Values estimated by a neural network for materials that may not exist (not first-principles results).

With ML-r²SCAN+rVV10, from the Fermi surface, we obtain for the hafnium zirconium sulfide HfZrS2 (R-3m) an average plasma frequency of 7.59 eV.